Crystal & Space group & Method & Plasma frequency [eV] \\
\hline
NiMo2 & No. 63 & ML-DFT (r2SCAN) & 4.65 \\
FeCoNiHf & F-43m & ML-DFT (r2SCAN) & 4.71 \\
La3GeTe2 & R-3 & ML-DFT (r2SCAN) & 2.91 \\
Ni3CoHf4 & No. 25 & ML-DFT (r2SCAN) & 3.08 \\
Lu4SbNbSe2 & P2/m & ML-DFT (r2SCAN) & 2.71 \\
Mn2Li3Cl8 & No. 12 & ML-r²SCAN+U & 0.96 \\
AuRh3Sr2 & No. 166 & ML-DFT (r2SCAN) & 3.46 \\
Cu3FeZr4 & No. 123 & ML-DFT (r2SCAN) & 3.73 \\
Mo5Nb4Ta & No. 68 & ML-DFT (r2SCAN) & 7.65 \\
YMg7Cu7SbPd8 & No. 146 & ML-DFT (r2SCAN) & 4.11 \\
ZnRh4MgSc2 & No. 166 & ML-DFT (r2SCAN) & 5.12 \\
CoPtLa2 & No. 11 & ML-DFT (r2SCAN) & 3.00 \\
Ga3AgBa2 & No. 69 & ML-DFT (r2SCAN) & 2.97 \\
V3Pt & Pm-3n & ML-DFT (r2SCAN) & 2.56 \\
GaMg8 & No. 139 & ML-DFT (r2SCAN) & 6.91 \\
WMgSi4 & No. 191 & ML-DFT (r2SCAN) & 4.72 \\
Pd4TiZrCaP4 & No. 6 & ML-DFT (r2SCAN) & 1.71 \\
Al2Co4MnHf & No. 123 & ML-DFT (r2SCAN) & 2.70 \\
V2WMo & Fm-3m & ML-DFT (r2SCAN) & 7.90 \\
Fe3Mg4Eu4H22 & No. 215 & ML-DFT (r2SCAN) & 0.27 \\
SnPd6Ba2Sb & No. 12 & ML-DFT (r2SCAN) & 2.87 \\
Zn3Cu2 & No. 63 & ML-DFT (r2SCAN) & 8.40 \\
Mg8Zn5Ga6 & R-3m & ML-DFT (r2SCAN) & 5.51 \\
Pd3Tl2CO7 & No. 12 & ML-DFT (r2SCAN) & 1.02 \\
PdZn4LaSr2 & No. 166 & ML-DFT (r2SCAN) & 3.55 \\
Zn3Pd3Si & No. 166 & ML-DFT (r2SCAN) & 5.79 \\
GaAgPtRu3Y3 & No. 174 & ML-DFT (r2SCAN) & 2.97 \\
CoGeS & P213 & ML-DFT (r2SCAN) & 2.00 \\
AuIrNi2Ti2Zr2 & No. 146 & ML-DFT (r2SCAN) & 2.38 \\
Sn2GaPt9 & No. 123 & ML-DFT (r2SCAN) & 2.26 \\
SnIn10Sr18 & No. 6 & ML-DFT (r2SCAN) & 1.15 \\
In4La5Ba & No. 1 & ML-DFT (r2SCAN) & 1.67 \\